## Sr₂OSi₃ [Fmmm, no. 69]
ML-r²SCAN results
reflectivity at 650 nm: 32.0 %

## Nb2SbI3 [R-3m]
ML-r2SCAN+rVV10 results
widest gap in the phonon density of states: 13 cm⁻¹

## Ca12Cu6In [Im-3]
ML-r²SCAN results
A^U: 0.145

## Pt₂CuSn [P4/mmm, no. 123]
ML-r²SCAN results
electronic DOS g(EF): 0.319 per eV per atom

## Ta2N3H [C2/m]
ML-r²SCAN results
VB1–VB2 splitting: 0.297 eV

## MgBeSe₂ [I4̄2d, no. 122]
ML-r²SCAN results
polaronic binding energy of a conduction electron: 35 meV

## W₂B(001)/Ca₄P₂O(001) stack
ML-r2SCAN+rVV10 with HSE06 band edges results
remark: this method failed a lab check
p-type SBH: 2.04 eV

## Fe2Rh8Al [C2/m]
ML-r²SCAN results
ρλ figure of merit along the worst transport axis: 20.4 ×10⁻¹⁶ Ω m²

## Fr₂Sr₂OsF₁₁ [P2₁, no. 4]
ML-r²SCAN results
hole effective mass along [001]: 34 m₀

## Sc₃Al₉Fe₅Cu₃ [Cmme, no. 67]
ML-r²SCAN results
estimated band gap in the presence of spin-orbit coupling: 0.00 eV

## film of Au(111) on VTc(110)
ML-r2SCAN+rVV10 results
work function difference (film minus the substrate): 0.42 eV

## YHCl₂ [P2₁/m, no. 11]
ML-r2SCAN with spin–orbit coupling results
r2SCAN gap with SOC: 4.17 eV

## MgMnSc₂ [P4/mmm, no. 123]
ML-r²SCAN results
largest spin magnetic moment in an atom-centered sphere: 3.77 μB

## film of MoC(101̄0) on Sr₃P₂O₈(0001)
ML-r2SCAN+rVV10 results
d_min (film–substrate): 3.11 Å

## In0.5625Al0.25Ga0.1875As/Al0.1875Ga0.8125As0.25Sb0.75 on Zn0.125Cd0.875Se(001)
ML-HSE06 with spin–orbit coupling results
estimated band gap of the second layer: 0.75 eV

## Li₃MgCu₂GaSi [P4̄m2, no. 115]
ML-r²SCAN results
CIELAB lightness: 65.7

## Zn₆Al [P3̄m1, no. 164]
ML-r²SCAN results
electronic DOS g(EF): 0.269 per eV per atom

## Cr₇Cu [I4/mmm, no. 139]
ML-r²SCAN results
wavelength of the reflectance dip: 512 nm

## W₂AgGe₂Si [Fmmm, no. 69]
ML-r²SCAN results
Im ε_inter at ħω = 3 eV: 17.3

## Th₂U₃O₁₀ [P1̄, no. 2]
ML-r2SCAN+U results
estimated band gap in the presence of spin-orbit coupling: 0.69 eV

## KCaN [Pnma, no. 62]
ML-r²SCAN results
electronic contribution to the polarizability: 8.2 Å³ per formula unit

## Na3Bi2SbTeSe5 [Pnma]
ML-r2SCAN+rVV10 shifted to the HSE06 gap results
estimated absorption onset relative to the band gap: 0.334 eV

## Sc₂Al₂CrSn₂Au₇ [Amm2, no. 38]
ML-r²SCAN results
stiffness coefficient c13: 84 GPa

## Sr₂Sn₃Au₄ [Fmmm, no. 69]
ML-r²SCAN results
imaginary dielectric function ε2(633 nm): 18.9